Learned estimates of DFT results for possibly hypothetical materials.

[ML-DFT (r2SCAN)] Ag₇Cu₂₈Ga₃Mn₂La₇ [F-43m, cubic]: Drude plasma frequency = 2.54 eV
[ML-r2SCAN+rVV10 with HSE06 band edges] hexagonal Co (10-10)/Cu₂CdSiSe₄ (010) contact (remark: this method failed a lab check): Schottky barrier to the conduction band = 0.59 eV
[ML-RPBE] CuPt₄Ni₃(113) surface [P4/mmm, tetragonal]: adsorption energy of atomic oxygen at the GGA-RPBE level = 0.63 eV
[ML-DFT (r2SCAN)] Re [R-3c], (11-20) surface: surface energy = 3.28 J m-2